{"formula": "crystalline Ti3CdC4/HfO2 interface, with 7 O/nm² at the interface", "xc": "ML-r2SCAN", "remark": "a learned potential made the glass; this method failed a lab check", "WF_eff [eV]": 4.12}
{"formula": "crystalline MoNi/Al2O3 interface", "xc": "ML-r2SCAN", "remark": "a learned potential made the glass; this method failed a lab check", "WF_eff [eV]": 4.44}
{"formula": "Mg3Ti on amorphous HfO2", "xc": "ML-r2SCAN", "remark": "a learned potential made the glass; this method failed a lab check", "WF_eff [eV]": 3.30}
{"formula": "W3Ru/Al2O3 interface", "xc": "ML-r2SCAN", "remark": "a learned potential made the glass; this method failed a lab check", "WF_eff [eV]": 4.19}
{"formula": "Fe3Y/ZrO2 interface", "xc": "ML-r2SCAN", "remark": "a learned potential made the glass; this method failed a lab check", "WF_eff [eV]": 3.64}
{"formula": "crystalline Ni3W on amorphous Al2O3", "xc": "ML-r2SCAN", "remark": "a learned potential made the glass; this method failed a lab check", "WF_eff [eV]": 4.55}
{"formula": "crystalline W3Pt on amorphous Al2O3 with 2 O/nm² between them", "xc": "ML-r2SCAN", "remark": "a learned potential made the glass; this method failed a lab check", "WF_eff [eV]": 4.55}
{"formula": "largely disordered Tl3Zr/ZrO2 interface", "xc": "ML-r2SCAN", "remark": "a learned potential made the glass; this method failed a lab check", "WF_eff [eV]": 3.67}